Estimated by a model fitted to DFT

* cubic InP(110) with a hexagonal Re(0001) overlayer: surrogate r²SCAN+rVV10 (remark: this method failed a lab check: work of separation) W<sub>sep</sub> 2.7 J/m^2
* orthorhombic PbCl<sub>2</sub>(001) with an antifluorite Be<sub>2</sub>C(111) overlayer: surrogate r²SCAN+rVV10 W<sub>sep</sub> 0.4 J/m^2
* monoclinic BiVO<sub>4</sub>(11-1) with a scheelite-type CaZnF<sub>4</sub>(101) overlayer: surrogate r²SCAN+rVV10 W<sub>sep</sub> 1.3 J/m^2
* cubic MgRh<sub>2</sub>O<sub>4</sub>(110) with an orthorhombic FeB(110) overlayer: surrogate r²SCAN+rVV10 (remark: this method failed a lab check: work of separation) W<sub>sep</sub> 3.2 J/m^2
* monoclinic MoTe<sub>2</sub>(001) with a full-Heusler Co<sub>2</sub>FeAl(110) overlayer: surrogate r²SCAN+rVV10 W<sub>sep</sub> 1.3 J/m^2
* tetragonal HgCdTe<sub>2</sub>(001) [zincblende (100)] with a rutile-type RuO<sub>2</sub>(110) overlayer: surrogate r²SCAN+rVV10 (remark: this method failed a lab check: work of separation) W<sub>sep</sub> 0.6 J/m^2
* I41md NbP(101) on Imm2 Cu2GeTe3(010): surrogate r²SCAN+rVV10 W<sub>sep</sub> 1.9 J/m^2
* Pm-3m YMg(110) on P-3m1 Ni2In3(01-11): surrogate r²SCAN+rVV10 W<sub>sep</sub> 2.3 J/m^2
* zinc-blende BN(111)B with a corundum-type Mg<sub>4</sub>Nb<sub>2</sub>O<sub>9</sub>(0001) overlayer: surrogate r²SCAN+rVV10 W<sub>sep</sub> 2.4 J/m^2
* L12 PaIr<sub>3</sub>(110) with a cubic LaPt<sub>2</sub>(110) overlayer: surrogate r²SCAN+rVV10 W<sub>sep</sub> 4.2 J/m^2
* orthorhombic RuP<sub>2</sub>(001) with a cubic YPt<sub>3</sub>(111) overlayer: surrogate r²SCAN+rVV10 (remark: this method failed a lab check: work of separation) W<sub>sep</sub> 3.3 J/m^2
* orthorhombic LaRh(001) with a fcc Cu(100) overlayer: surrogate r²SCAN+rVV10 W<sub>sep</sub> 2.5 J/m^2